Values estimated by a neural network (not first-principles results).

1. Ce₄O₇Se₃Si₂ [I4₁/amd, tetragonal], at 300 K: ML-r2SCAN meta-GGA isotopically pure lattice thermal conductivity 1.6 W/(m K)
2. Cu₂GeS₄Sr [Pmn2₁, orthorhombic], at 300 K: ML-r2SCAN+rVV10 isotopically pure lattice thermal conductivity 1.4 W/(m K)